Values estimated by a neural network (not calculations)

1. Ni₅₈Nb₂₆Si₁₆ glass (at.%): ML-r2SCAN meta-GGA (remark: a learned potential made the glass) energy of formation from the elements -0.3 eV atom⁻¹
2. amorphous La₂O₃–ZrO₂–HfO₂ (49.3 mol% La₂O₃, 31.3 mol% ZrO₂, 19.4 mol% HfO₂): ML-r²SCAN+rVV10 (remark: a learned potential made the glass) energy of formation from the elements -3.7 eV atom⁻¹
3. amorphous B₂O₃–La₂O₃–TiO₂ (72.9 mol% B₂O₃, 14 mol% La₂O₃, 13.1 mol% TiO₂): ML-r²SCAN+rVV10 (remark: a learned potential made the glass) energy of formation from the elements -2.8 eV atom⁻¹
4. amorphous HfO₂–Y₂O₃–ZrO₂ (67.4 mol% HfO₂, 12.4 mol% Y₂O₃, 20.2 mol% ZrO₂): ML-r²SCAN+rVV10 (remark: a learned potential made the glass) energy of formation from the elements -3.8 eV atom⁻¹
5. amorphous Ge12Te38S50: ML-r²SCAN+rVV10 (remark: a learned potential made the glass) energy of formation from the elements 0.0 eV atom⁻¹
6. amorphous Ga₄₆Te₅₄ (at.%): ML-r²SCAN+rVV10 (remark: a learned potential made the glass) energy of formation from the elements -0.3 eV atom⁻¹
7. amorphous Al₀.₈₁Mg₀.₁₉O₁.₀₄N₀.₂₄: ML-r²SCAN+rVV10 (remark: a learned potential made the glass) energy of formation from the elements -2.8 eV atom⁻¹
8. amorphous In₂O₃–SnO₂–GeO₂ (29.9 mol% In₂O₃, 57.1 mol% SnO₂, 13 mol% GeO₂): ML-r²SCAN+rVV10 (remark: a learned potential made the glass) energy of formation from the elements -1.8 eV atom⁻¹
9. amorphous H₇₆Si₂₄ (1.882 g/cm3): ML-r²SCAN+rVV10 (remark: a learned potential made the glass) energy of formation from the elements -0.1 eV atom⁻¹
10. amorphous Al88Sc12 oxynitride with 50% N: ML-r²SCAN+rVV10 (remark: a learned potential made the glass) energy of formation from the elements -2.3 eV atom⁻¹
11. amorphous Sc₁₂Si₂₅Te₆₃ (at.%): ML-r²SCAN+rVV10 (remark: a learned potential made the glass) energy of formation from the elements -0.2 eV atom⁻¹
12. amorphous Co79Nb11Ge10: ML-r2SCAN meta-GGA (remark: a learned potential made the glass) energy of formation from the elements 0.1 eV atom⁻¹